compound & space group & system & theory & ionisation energy [eV] \\
\hline
Tl$_2$PbThS$_4$ (001) & No. 10 & - & ML-r2SCAN+rVV10 & 4.55 \\
ZrTiNb$_2$Ag$_2$O$_{10}$ (100) & No. 2 & - & ML-DFT (r2SCAN) & 6.24 \\
Ga$_8$SbAs$_7$ (20$\bar{1}$) & No. 5 & - & ML-DFT (r2SCAN) & 5.05 \\
SrSn$_2$F$_6$ (001) & No. 2 & - & ML-r2SCAN+rVV10 & 6.05 \\
Ca3AlN3 & P63/m & (0001) surface & ML-DFT (r2SCAN) & 3.93 \\
AgAsS$_3$ (111) & No. 62 & - & ML-DFT (r2SCAN) & 5.47 \\
PdSI2 & P-1 & (001) surface & ML-r2SCAN+rVV10 & 5.73 \\
GeSiN$_5$ (20$\bar{1}$) & No. 5 & - & ML-r2SCAN+rVV10 & 6.27 \\
BaNa$_6$Cd$_9$S$_{20}$ (10$\bar{4}$) & No. 11 & - & ML-r2SCAN+rVV10 & 4.55 \\
Ni(TaO3)2 & P21/c & (011) surface & ML-r2SCAN+U+rVV10 & 7.12 \\
GePtI$_4$Cl$_2$F$_2$ (012) & No. 14 & - & ML-r2SCAN+rVV10 & 6.72 \\
Be$_4$PoTe$_3$ (211) & No. 121 & - & ML-r2SCAN+rVV10 & 5.34 \\
TlSc$_5$(OH)$_6$F$_{12}$ (211) & No. 2 & - & ML-DFT (r2SCAN) & 7.81 \\
rhombohedral Na2UF8 & R3m & (11-20)-oriented surface & ML-DFT (r2SCAN) & 9.41 \\
NaYTe$_2$ (01$\bar{1}$2) & No. 166 & - & ML-r2SCAN+rVV10 & 5.31 \\
C28H40B2N8Ni & P-1 & (001) surface & ML-r2SCAN+rVV10 & 4.01 \\
NiMg$_2$SeS$_2$ (110) & No. 36 & - & ML-r2SCAN+rVV10 & 5.73 \\
CuInHfSe$_2$S (001) & No. 63 & - & ML-DFT (r2SCAN) & 4.99 \\
Pb$_3$Lu$_{14}$Se$_{24}$ (001) & No. 5 & - & ML-r2SCAN+rVV10 & 5.29 \\
LiCd$_2$BTe$_4$ (102) & No. 121 & - & ML-r2SCAN+rVV10 & 5.39 \\
NaSrGeTaO$_6$ (110) & No. 216 & - & ML-DFT (r2SCAN) & 6.74 \\
SrMoO4 & P21/c & (100) surface & ML-DFT (r2SCAN) & 7.42 \\
LiInTe2 & P-4m2 & (001) surface & ML-r2SCAN+rVV10 & 4.77 \\
ZnCo$_2$Se$_4$ (111) & No. 227 & - & ML-r2SCAN+rVV10 & 4.84 \\
Bi$_2$GeTeO$_8$ (011) & No. 2 & - & ML-r2SCAN+rVV10 & 6.47 \\
ZrSnF$_6$ (010) & No. 9 & - & ML-DFT (r2SCAN) & 7.42 \\
C$_8$H$_{14}$N$_4$O$_6$P$_2$ (001) & No. 2 & - & ML-DFT (r2SCAN) & 6.05 \\
LiInO$_2$ (001) & No. 141 & - & ML-DFT (r2SCAN) & 5.29 \\
AlNbO$_4$ (010) & No. 59 & - & ML-r2SCAN+U & 7.79 \\
NaYHfSe$_4$ (001) & No. 11 & - & ML-DFT (r2SCAN) & 3.92 \\
CaZrCl$_6$ (110) & No. 67 & - & ML-DFT (r2SCAN) & 8.08 \\
Sc$_2$SeO$_2$ (010) & No. 71 & - & ML-DFT (r2SCAN) & 5.56 \\